ML estimates for real and hypothetical materials (not first-principles results).

When Mo3Tc2ReV6 (space group No. 12) is calculated with ML-r²SCAN, the bulk modulus B is 261 GPa.